Neural-network predictions for known or invented materials (not simulated directly):

monoclinic SrRu3O7 (space group P21/m), (100) surface plane; ML-r2SCAN; VBM depth below vacuum 2.8 eV